CaIn on amorphous HfO2 was studied in ML-r2SCAN meta-GGA (remark: a learned potential made the glass; this method failed a lab check), where its effective work function equals 3.28 eV.

La3YPaNiAg6 (P-31m) was studied in ML-r2SCAN meta-GGA, where its plasma frequency equals 3.06 eV.

Within ML-r2SCAN meta-GGA, the orthorhombic Ir2 Zn3(001) surface (Immm) is found to have a work function of 3.91 eV.

amorphous Fe–Si–B–P (64 at.% Fe, 8 at.% Si, 5 at.% B and 23 at.% P) was studied in ML-r2SCAN meta-GGA (remark: a learned potential made the glass; the modulus is about 15% above a fully relaxed glass's), where its Young's modulus equals 157 GPa.

Ia-3d Y3Al5O12(110) on C2/c BiVO4(010) was studied in ML-r2SCAN+rVV10 with HSE06 band edges, where its valence offset (film less substrate) equals -0.38 eV.

Within ML-r2SCAN+rVV10, tetragonal Ca2 O1 Sb2 Sr2 (I4/mmm) (remark: without LO-TO splitting) is found to have a highest zone-center phonon frequency of 313 cm⁻¹.

Within ML-r2SCAN on a learned potential's paths, migration of the hydrogen vacancy in monoclinic terbium oxyhydroxide (P2_1/m) (ion charge: 2, path: the easiest) is found to have a migration barrier of 0.77 eV.

the interface of Ba0.5Pb0.5TiO3 with BaTiO3 grown on Sr0.5Pb0.5SnO3(001) was studied in an ML model of a dielectric-dependent hybrid+SOC (remark: this method failed a lab check), where its hole barrier from the first layer into the second equals 0.45 eV.

Ca2Cu2NiAs2P (Cm) was studied in ML-r2SCAN meta-GGA, where its plasma frequency equals 3.23 eV.

Within ML-DFT (PBEsol), LaMn2Ge2 (I4/mmm) is found to have a resistivity at 300 K of 127 μΩ cm.

hexagonal As1 Ca1 Na1 (P-62m) was studied in ML-LAK, where its estimated band gap equals 1.91 eV.

Fe(110) on a rock salt-structured NaCl(110) substrate was studied in ML-r2SCAN+rVV10 (remark: this method failed a lab check), where its work of separation equals 0.68 J/m².

the BAs(110)/HfIr3 interface was studied in ML-r2SCAN meta-GGA, where its interface energy equals 1.18 J/m².

monoclinic In5 Pd2 Sr1 Zn1 (P2_1/c) was studied in ML-r2SCAN meta-GGA, where its formation energy equals -0.47 eV per atom.

the tetragonal Al2 Ir2 Y1(103) surface (I4/mmm) was studied in ML-r2SCAN+rVV10, where its work function equals 4.19 eV.

Within an ML model of a dielectric-dependent hybrid+SOC, the interface of β-(In0.25Ga0.75)2O3 with β-(Al0.625Ga0.375)2O3 grown on β-Ga2O3(010) (remark: this method failed a lab check) is found to have a hole barrier from the first layer into the second of 0.10 eV.